Estimates, from a fitted model

Columns: ML-estimated fundamental gap [eV]; ML-estimated bulk modulus K [GPa]
Zn0.95Cu0.05OP0.04 | 3.16, 140
YZnAsS0.7O0.3 | 1.64, 74
Sr0.692Ba0.307Te0.7575Se0.2525S2.95 | 2.05, 30
SrHg0.2Mg0.8SnSe4 | 2.02, 34
Be0.3Zn0.7Se | 3.35, 72
Zn0.85Cd0.15Cu2GeTe4 (I-42m) | 0.80, 54
Cu2.09Hg1.007Cd0.053Ge0.95S4 | 1.40, 75
SiPbS3 | 2.63, 31
Ba5Cd0.25Mg0.75Ga6Se15 | 2.55, 38
As2BNa3 | 1.90, 21
Ta2Tl3.8Cu0.2S11 | 1.51, 22
Mn2NaCd3O6 | 2.25, 140
CdYCsTe3 | 1.82, 20
KSr0.01B0.99C3F5 | 5.90, 12
P13S24 | 3.16, 13
orthorhombic K4H6Cr2O11 (No. 43) | 2.85, 24